{"formula": "Sr3MoP8O24", "sg": "#4", "case": "missing molybdenum atom", "xc": "ML-r²SCAN with HSE06 band edges", "remark": "further charges may be stable", "acceptor level (0/-) above E_v [eV]": 1.5}
{"formula": "BiAl2O4", "sg": "#126", "case": "missing oxygen atom", "xc": "ML-r²SCAN with HSE06 band edges", "remark": "further charges may be stable", "acceptor level (0/-) above E_v [eV]": 2.9}
{"formula": "stannic oxide", "sg": "#60", "case": "aluminum incorporated on the tin sublattice", "xc": "ML-hybrid DFT (HSE06)", "remark": "further charges may be stable", "acceptor level (0/-) above E_v [eV]": 1.2}
{"formula": "TiSn2O4", "sg": "#135", "case": "cobalt incorporated on the titanium sublattice", "xc": "ML-hybrid DFT (HSE06)", "remark": "further charges may be stable", "acceptor level (0/-) above E_v [eV]": 0.0}
{"formula": "Mg5CdS6", "sg": "#12", "case": "phosphorus incorporated on the sulfur sublattice", "xc": "ML-r²SCAN with HSE06 band edges", "remark": "further charges may be stable", "acceptor level (0/-) above E_v [eV]": 0.9}
{"formula": "GeAsP", "sg": "P21", "case": "P vacancy", "xc": "ML-DD-RSH-CAM", "remark": "further charges may be stable", "acceptor level (0/-) above E_v [eV]": 0.6}
{"formula": "Sm3AuO6", "sg": "P-1", "case": "N on O's site", "xc": "ML-DD-RSH-CAM", "remark": "further charges may be stable; 4f levels left out", "acceptor level (0/-) above E_v [eV]": 3.0}
{"formula": "BeHfN2", "sg": "Pna21", "case": "N on Hf's site", "xc": "ML-hybrid DFT (HSE06)", "remark": "further charges may be stable", "acceptor level (0/-) above E_v [eV]": 2.1}
{"formula": "cadmium(II) sulfide", "sg": "#216", "case": "platinum incorporated on the cadmium sublattice", "xc": "ML-r²SCAN with HSE06 band edges", "remark": "further charges may be stable", "acceptor level (0/-) above E_v [eV]": 1.8}
{"formula": "beryllia", "sg": "#186", "case": "nitrogen incorporated on the oxygen sublattice", "xc": "ML-PBE0", "remark": "further charges may be stable", "acceptor level (0/-) above E_v [eV]": 3.2}
{"formula": "indium gallium zinc oxide", "sg": "#63", "case": "magnesium incorporated on the gallium sublattice", "xc": "ML-r²SCAN with HSE06 band edges", "remark": "further charges may be stable", "acceptor level (0/-) above E_v [eV]": 1.1}
{"formula": "Sb3P14", "sg": "#14", "case": "carbon incorporated on the phosphorus sublattice", "xc": "ML-hybrid DFT (HSE06)", "remark": "further charges may be stable", "acceptor level (0/-) above E_v [eV]": 0.3}
{"formula": "SiSeS", "sg": "C2/m", "case": "Al on Si's site", "xc": "ML-r²SCAN+rVV10 with HSE06 band edges", "remark": "further charges may be stable", "acceptor level (0/-) above E_v [eV]": 1.0}
{"formula": "La3ZnGeS7", "sg": "#173", "case": "lanthanum-on-zinc antisite", "xc": "ML-r²SCAN with HSE06 band edges", "remark": "further charges may be stable", "acceptor level (0/-) above E_v [eV]": 1.3}
{"formula": "SiO2", "sg": "Cc", "case": "C on O's site", "xc": "ML-hybrid DFT (HSE06)", "remark": "further charges may be stable", "acceptor level (0/-) above E_v [eV]": 5.2}
{"formula": "GeC", "sg": "P3m1", "case": "interstitial C", "xc": "ML-r²SCAN with HSE06 band edges", "remark": "further charges may be stable", "acceptor level (0/-) above E_v [eV]": 2.0}